Surrogate-model predictions

Formula & Space group & System & Functional & Remark & Result \\
\hline
cubic BN & - & C on N's site next to Cl on N's site & ML-estimated HSE06 & - & binding energy (positive if they attract) (C_N(-1) + Cl_N(+2) → C_N–Cl_N(+1)) 1.57 eV \\
β-Ga2O3 & - & S on O's site next to Sc on Ga's site & surrogate HSE06 & - & energy released by the reaction S_O(+2) + Sc_Ga(0) → S_O–Sc_Ga(+2) -0.12 eV \\
wurtzite GaN & - & first-neighbour pair formed by Y substituting for Ga and the Sr-on-Ga substitution & surrogate HSE06 & - & neutral complex dissociation energy 0.01 eV \\
C & Fd-3m & Ti atom at an interstitial site in charge state +1, diamond-cubic & estimated HSE06 & - & migration barrier 1.91 eV \\
4H-SiC & - & Be atom occupying a Si site paired with a Li atom at an interstitial site & surrogate HSE06 & - & energy lowering upon pairing, Be_Si(-1) + Li_i(+1) → Be_Si–Li_i(0) 1.46 eV \\
diamond cubic Si & Fd-3m & extra Ni atom between lattice sites and substitutional Pd on the Si site on neighbouring sites & surrogate HSE06 & - & binding energy (positive if they attract) (between neutral defects) 0.5 eV \\
HfZrO4 & Pc & In_Zr substitution paired with a Ti_Zr substitution, an ordered alloy & estimated HSE06 & - & binding energy (attraction positive) for In_Zr(0) + Ti_Zr(+1) → In_Zr–Ti_Zr(+1) 0.3 eV \\
bixbyite In2O3 & - & 1NN complex of C at a site normally held by In with an interstitial Cu atom & ML-HSE06 & shallow levels aren't counted & +1/0 level relative to the VBM 2.32 eV \\
monoclinic HfO2 & - & Si_O substitution beside Na at a Hf site & estimated HSE06 & - & binding energy for E_F pinned at the conduction band's bottom -1.15 eV \\
ZrO2 & - & N_i in the -1 charge state, monoclinic & ML-predicted r2SCAN & - & migration barrier 2.01 eV \\
B4 ZnO & - & 1NN complex of Ni at an interstitial site with Na at a site normally held by Zn & ML-HSE06 & - & stabilization energy of the pair in Na_Zn(-1) + Ni_i(+2) → Na_Zn–Ni_i(+1) 1.52 eV \\
zinc-blende SiGe & - & interstitial F paired with a K atom at an interstitial site, an ordered alloy & ML-HSE06 & - & binding energy in the neutral charge state 1.69 eV \\
β-Si3N4 & - & N monovacancy in the first coordination shell of the K interstitial & ML-estimated HSE06 & - & binding energy of the neutral pair 4.56 eV \\
orthorhombic Si2N2O & - & As substituting for O paired with an extra, interstitial Co atom & ML-predicted HSE06 & shallow levels aren't counted & ε(-1/-2) referenced to the valence band edge 5.7 eV \\
zircon, ZrSiO4 & - & 1NN complex of the Re-on-Si substitution with the Nb-on-Si substitution & ML-predicted HSE06 & shallow levels aren't counted & +4/+3 charge-state transition energy above the VBM 2.01 eV \\
wurtzite AlN & - & Te in place of one N atom beside substitutional Sc on the Al sublattice & ML-HSE06 & shallow levels aren't counted & (+3/+2) level measured from the valence band maximum 0.41 eV \\